# Neural-network predictions for known or invented materials (not first-principles results)

* bismuth molybdenum oxide (Bi10Mo3O24) (C2, no. 5): ML-r2SCAN meta-GGA shear modulus 31 GPa